crystal	symmetry	theory	formation energy per atom [eV per atom]
tetragonal ZrMn₂Ga₅	#139	ML-DFT-r2SCAN	-0.4